{"compound": "55Ta2O5-27La2O3-18Bi2O3 glass (mol%)", "method": "ML-r2SCAN+rVV10", "remark": "a learned potential made the glass", "density ρ [g/cm³]": 7.69}
{"compound": "78.8GeO2-21.2Al2O3 glass (mol%)", "method": "ML-r2SCAN+rVV10", "remark": "a learned potential made the glass", "density ρ [g/cm³]": 3.72}
{"compound": "amorphous Hf51W49 oxide", "method": "ML-r2SCAN+rVV10", "remark": "a learned potential made the glass", "density ρ [g/cm³]": 6.97}
{"compound": "Si0.78B0.22O0.077N1.209 glass", "method": "ML-r2SCAN+rVV10", "remark": "a learned potential made the glass", "density ρ [g/cm³]": 2.91}
{"compound": "Ir56Ta39Al5 glass", "method": "ML-DFT (r2SCAN)", "remark": "a learned potential made the glass", "density ρ [g/cm³]": 16.11}
{"compound": "79.4GeO2-14.8TiO2-5.8P2O5 glass (mol%)", "method": "ML-r2SCAN+rVV10", "remark": "a learned potential made the glass", "density ρ [g/cm³]": 3.48}
{"compound": "57.3Al2O3-38.7SiO2-4Y2O3 glass (mol%)", "method": "ML-r2SCAN+rVV10", "remark": "a learned potential made the glass", "density ρ [g/cm³]": 3.07}
{"compound": "amorphous Sr70Ti30", "method": "ML-DFT (r2SCAN)", "remark": "a learned potential made the glass", "density ρ [g/cm³]": 3.12}
{"compound": "amorphous Sn43Ga30Al27 oxide", "method": "ML-r2SCAN+rVV10", "remark": "a learned potential made the glass", "density ρ [g/cm³]": 5.51}
{"compound": "Si0.64Al0.31Ca0.05O0.061N1.156 glass", "method": "ML-r2SCAN+rVV10", "remark": "a learned potential made the glass", "density ρ [g/cm³]": 3.05}
{"compound": "67.5SiO2-24.5Ta2O5-7.9In2O3 glass (mol%)", "method": "ML-r2SCAN+rVV10", "remark": "a learned potential made the glass", "density ρ [g/cm³]": 4.75}
{"compound": "73.2TiO2-9.3La2O3-17.5HfO2 glass (mol%)", "method": "ML-r2SCAN+rVV10", "remark": "a learned potential made the glass", "density ρ [g/cm³]": 5.37}
{"compound": "48Bi2O3-29Ga2O3-23In2O3 glass (mol%)", "method": "ML-r2SCAN+rVV10", "remark": "a learned potential made the glass", "density ρ [g/cm³]": 7.32}
{"compound": "Ti19Ni55Ta26 glass", "method": "ML-DFT (r2SCAN)", "remark": "a learned potential made the glass", "density ρ [g/cm³]": 10.81}
{"compound": "amorphous Mo53La47 oxide", "method": "ML-r2SCAN+rVV10", "remark": "a learned potential made the glass", "density ρ [g/cm³]": 5.75}
{"compound": "Fe72Hf11Al17 glass", "method": "ML-DFT (r2SCAN)", "remark": "a learned potential made the glass", "density ρ [g/cm³]": 8.00}